# Output of a DFT surrogate for possibly hypothetical materials

When F2Zn2Sn (P6/mmm) is calculated with ML-r²SCAN, the density of states at the Fermi energy is 0.153 per eV per atom.
When Co2Se3V (P21/m) is calculated with ML-r²SCAN, the density of states at the Fermi energy is 0.229 per eV per atom.
We ran ML-r²SCAN on C4Pu5 (R-3m) and found that its density of states at the Fermi energy is 0.88 per eV per atom.
When CaNiSn2 (Cmcm) is calculated with ML-r²SCAN, the density of states at the Fermi energy is 0.377 per eV per atom.
When Ca3Ga4Ir5ZnZr (Imm2) is calculated with ML-r²SCAN, the density of states at the Fermi energy is 0.403 per eV per atom.
When In2N9Sc9 (P-1) is calculated with ML-r2SCAN+rVV10, the density of states at the Fermi energy is 0.128 per eV per atom.
When IMo3Pb4Se (Cc) is calculated with ML-r2SCAN+rVV10, the density of states at the Fermi energy is 0.346 per eV per atom.
We ran ML-GGA-PBEsol on BaGaSc2 (R-3m) and found that its density of states at the Fermi energy is 1.04 per eV per atom.